These calculated values have been blurred a little, so none is exact

{"compound": "monoclinic HfO2", "space_group": "P2_1/c, #14", "system": "N-N pair (N_i–N_i)", "method": "approximate HSE06", "remark": "N_i can rearrange into a lower defect", "binding energy ((N_i-N_i)^- from N_i^- + N_i^0, positive = bound) [eV]": 2.43}
{"compound": "α-Al2O3", "space_group": "R-3c", "system": "C on Al's site next to F on O's site", "method": "approximate HSE06", "remark": "C_Al–F_O can rearrange into a lower defect", "binding energy ((C_Al-F_O)^3+ from C_Al^2+ + F_O^+, positive = bound) [eV]": 0.2}
{"compound": "4H-SiC", "space_group": "P63mc", "system": "Ge on Si's site next to vanadium (V, which isn't a vacancy) on Si's site", "method": "approximate HSE06", "binding energy (Fermi energy at mid-gap, positive = bound) [eV]": -0.35}
{"compound": "alpha-quartz O2Si", "space_group": "P3_221, #154", "system": "C-F pair (C_O–F_O)", "method": "approximate HSE06", "remark": "C_O–F_O(+1) has rearranged away from the named sites", "binding energy ((C_O-F_O)^+ from C_O^0 + F_O^+, positive = bound) [eV]": 0.49}